ML-r2SCAN with HSE06 band edges predicts that PtSn2 on ZnO(10-10) (remark: this method failed a lab check) has an electron barrier of 0.01 eV.

ML-r2SCAN meta-GGA gives Ga4 Rh1 Zn12 (P-62m, #189) a plasma frequency of 5.66 eV.

ML-r2SCAN+rVV10 with HSE06 band edges predicts that a monoclinic Ta2Se3(10-1) contact on monoclinic strontium dialuminate (11-1) (remark: this method failed a lab check) has an electron barrier of 2.57 eV.

ML-r2SCAN+rVV10 gives a neutral missing Ca atom in Br24 Ca7 S1 Sr7 Te1 (P-4, #81) (Ca-rich) a defect formation energy of 6.51 eV.

ML-r2SCAN with HSE06's shift predicts that amorphous Al42K29Sr15Si14 oxide (remark: a learned potential made the glass; this method failed a lab check) has a predicted Tauc gap of 5.08 eV.

ML-r2SCAN meta-GGA gives the ZrNi2Ga/zinc selenide (001) interface an interface energy of 0.00 J/m².

ML-r2SCAN meta-GGA predicts that In17 S8 (P2, #3) has a predicted band gap of 0.00 eV.

ML-GW (G₀W₀@r2SCAN) gives O4 Ra2 Zr1 (I4/mmm, #139) a predicted band gap of 5.14 eV.